Surrogate-model predictions

[ML-estimated DFT-HSE06] α-quartz GeO2 (P3121), Si on O's site next to Ta on Ge's site: binding energy (positive if they attract) (Si_O(+4) + Ta_Ge(+1) → Si_O–Ta_Ge(+5)) = -1.07 eV
[surrogate DFT-HSE06] ZrSiO4 (I41/amd, #141), defect pair of a Zn-for-Si substitution and a N-for-O substitution: binding energy (positive if they attract) (between neutral defects) = 2.47 eV
[surrogate DFT-HSE06] rock-salt MgO, defect pair of Cu in an interstitial position and a K-for-Mg substitution: binding energy (positive if they attract) (K_Mg(-1) + Cu_i(-1) → K_Mg–Cu_i(-2)) = 0.08 eV
[ML-predicted DFT-HSE06] α-Al2O3 (R-3c, #167), defect pair of a Si-for-Al substitution and a B-for-Al substitution (remark: shallow levels aren't counted): transition level above valence band (+1/-1) = 6.44 eV
[surrogate DFT-HSE06] β-Ga2O3, defect pair of vanadium in an interstitial position and a Sr-for-Ga substitution: binding energy (positive if they attract) (Fermi level at the host's own trapped hole's level) = 0.45 eV
[estimated DFT-HSE06] m-ZrO2, defect pair of vanadium in an interstitial position and an Y-for-Zr substitution: binding energy (positive if they attract) (Y_Zr(-1) + vanadium_i(-1) → Y_Zr–vanadium_i(-2)) = 0.04 eV
[ML-DFT-HSE06] bulk 2H-WS2 (P63/mmc, #194), interstitial Ta diffusion, net charge +5: migration barrier = 1.49 eV
[estimated DFT-r2SCAN] NiSi2 (Fm-3m), C migration by the vacancy mechanism, fluorite-type, on Ni's site, paired with a vacancy of Ni: migration barrier = 2.84 eV
[ML-estimated DFT-r2SCAN] hexagonal BN (P63/mmc, #194), vacancy-mediated Cl diffusion on the N sublattice, triply positive: migration barrier = 5.16 eV
[estimated DFT-HSE06] HfZrO4 (Pc), Zr on Hf's site next to interstitial K, an ordered alloy (remark: shallow levels aren't counted): transition level above valence band (+1/0) = 5.02 eV
[estimated DFT-HSE06] hexagonal La2O3 (P-3m1, #164), vacancy-mediated K diffusion on the La sublattice, net charge -5: migration barrier = 1.8 eV
[estimated DFT-HSE06] cubic Y2O3, defect pair of a Nb-for-Y substitution and an Al-for-Y substitution: binding energy (positive if they attract) (between neutral defects) = 0.3 eV
[ML-estimated DFT-HSE06] CuAu-type In0.5Ga0.5As, defect pair of a Te-for-As substitution and an Al-for-In substitution, ordered alloy structure: binding energy (positive if they attract) (Fermi level at the conduction band's bottom) = -0.04 eV
[ML-DFT-HSE06] monoclinic HfO2, defect pair of Mn in an interstitial position and a Cu-for-Hf substitution (remark: shallow levels aren't counted): transition level above valence band (+4/+3) = 0.45 eV
[ML-predicted DFT-HSE06] B4 ZnO, defect pair of Ni in an interstitial position and H in an interstitial position (remark: shallow levels aren't counted): transition level above valence band (+3/+2) = 0.4 eV
[ML-estimated DFT-HSE06] wurtzite BeO (P63mc, #186), defect pair of N in an interstitial position and a P-for-O substitution: binding energy (positive if they attract) (P_O(-1) + N_i(-3) → P_O–N_i(-4)) = -0.58 eV
[ML-predicted DFT-HSE06] sphalerite ZnSe, defect pair of an Y-for-Zn substitution and a P-for-Se substitution: binding energy (positive if they attract) (P_Se(-1) + Y_Zn(+1) → P_Se–Y_Zn(0)) = 0.63 eV
[ML-predicted DFT-r2SCAN] rutile SnO2 (P42/mnm, #136), interstitial Mo diffusion, net charge +4: migration barrier = 1.37 eV
[ML-estimated DFT-HSE06] zinc-blende InP, defect pair of K in an interstitial position and a Ca-for-In substitution: binding energy (positive if they attract) (between neutral defects) = 1.79 eV
[surrogate DFT-HSE06] 3C-GaP, defect pair of Ni in an interstitial position and a Ge-for-Ga substitution (remark: shallow levels aren't counted): transition level above valence band (+2/+1) = 0.06 eV
[ML-DFT-HSE06] diamond-cubic Ge (Fd-3m), Al on Ge's site next to Zn on Ge's site: binding energy (positive if they attract) (Al_Ge(-1) + Zn_Ge(-2) + h⁺ → Al_Ge–Zn_Ge(-2)) = -0.41 eV
[estimated DFT-HSE06] InGaZnO4 (P2/m, #10), defect pair of a vacancy on the Ga sublattice and a Re-for-In substitution, ordered alloy structure (remark: shallow levels aren't counted): transition level above valence band (0/-1) = 2.66 eV
[ML-estimated DFT-HSE06] cubic BAs (F-43m), O on As's site next to interstitial Cl: binding energy (positive if they attract) (O_As(0) + Cl_i(+1) → O_As–Cl_i(+1)) = 1.66 eV
[ML-predicted DFT-HSE06] zinc-blende GaAs (F-43m, #216), defect pair of a Cl-for-As substitution and an Al-for-Ga substitution: binding energy (positive if they attract) (Al_Ga(0) + Cl_As(+2) → Al_Ga–Cl_As(+2)) = 0.16 eV
[ML-DFT-HSE06] C (Fd-3m, #227), defect pair of a Se substitutional and a Sc substitutional: binding energy (positive if they attract) (between neutral defects) = 3.69 eV
[ML-estimated DFT-HSE06] α-quartz SiO2 (P3221, #154), defect pair of Li in an interstitial position and an O antisite on the Si site: binding energy (positive if they attract) (between neutral defects) = 5.33 eV
[ML-predicted DFT-HSE06] 2H-WSe2, defect pair of a C-for-Se substitution and an Al-for-W substitution: binding energy (positive if they attract) (Al_W(-1) + C_Se(-1) → Al_W–C_Se(-2)) = 0.07 eV
[estimated DFT-r2SCAN] diamond-cubic Si (Fd-3m, #227), interstitial Ag diffusion, doubly positive: migration barrier = 0.62 eV
[surrogate DFT-HSE06] zinc-blende CdTe (F-43m, #216), interstitial Co diffusion, singly positive: migration barrier = 0.57 eV
[ML-estimated DFT-HSE06] 4H-SiC (P63mc), N on Si's site next to interstitial Li: binding energy (positive if they attract) (Fermi level at the valence band's top) = 0.21 eV
[estimated DFT-HSE06] bixbyite In2O3, defect pair of a F-for-O substitution and an As-for-In substitution: binding energy (positive if they attract) (Fermi level at the host's own trapped hole's level) = -0.43 eV
[surrogate DFT-HSE06] zircon-type HfSiO4, defect pair of a Ge-for-Si substitution and a B-for-Si substitution: binding energy (positive if they attract) (B_Si(0) + Ge_Si(0) → B_Si–Ge_Si(0)) = 0.13 eV